Estimated by a model fitted to DFT

| formula | space group | system | method | result |
|---|---|---|---|---|
| ordered Hf0.5Zr0.5O2 | Pc | defect pair of phosphorus incorporated on the zirconium sublattice and indium incorporated on the hafnium sublattice, an ordered alloy | ML-predicted HSE06 | binding energy (positive if they attract) (Fermi level at the host's own trapped hole's level) 0.24 eV |
| alpha-quartz SiO2 | - | defect pair of chromium at an interstitial site and arsenic incorporated on the silicon sublattice | surrogate HSE06 | binding energy (positive if they attract) (As_Si(+1) + Cr_i(+2) → As_Si–Cr_i(+3)) -2.12 eV |